Estimates, from a fitted model

For each compound: ML-estimated electron affinity χ [eV]; ML-estimated Debye temperature [kelvin]; ML-estimated enthalpy of formation from the elements [eV/at.]; ML-estimated melting point [K]; ML-estimated volume per atom [Å^3]
CH6NSnF3 2.39, 251, -0.97, 400, 10.12
KGe2 2.49, 233, -0.20, 900, 27.3
SeF2 4.49, 178, -1.39, 380, 17.28
TlCu2SnS4 4.33, 243, -0.43, 950, 22.1
Ba5MnN7 1.63, 224, -0.76, 1300, 20.9
Rb9Nd2Br15 1.05, 131, -2.12, 960, 39.5
Pr2MgZnS5 4.19, 309, -1.91, 1600, 21.3
HgH5CN2Cl3 3.10, 170, -0.38, 370, 14.81
Pd0.24In1.76N2 [P63mc] 4.70, 373, -0.05, 1500, 14.18
Mg1.1Sn0.9N2 3.05, 595, -0.57, 1900, 11.44
SrTe0.99S0.01 2.49, 208, -1.98, 2100, 36.5
Rb6Ba3SnGe3Se14 2.80, 161, -1.25, 1100, 32.4
BaAg2SiSe4 3.81, 178, -0.90, 1200, 25.8
PdTe0.06Se0.94 5.07, 221, -0.34, 1100, 18.99
BaLaAgSe3 [Cmcm] 2.45, 205, -1.80, 1500, 28.2
HSnN 3.21, 255, -0.01, 670, 15.53
Ga0.9In0.1As 4.37, 326, -0.39, 1300, 23.1
BrCs0.06K0.94 0.74, 163, -2.04, 970, 36.9
SrTl3Br5 2.66, 121, -1.36, 700, 33.1
As0.52P0.48 4.10, 258, -0.03, 910, 20.8
SiB2Te5 4.02, 178, -0.03, 850, 27.4
H6PdCNF3 3.53, 273, -0.93, 420, 9.14
tetragonal K5Zn4Ge5H4S17N [I-4m2] 2.93, 248, -0.81, 880, 22.7
B8C8Pt2Rb2Sr 2.78, 456, -0.25, 2000, 12.72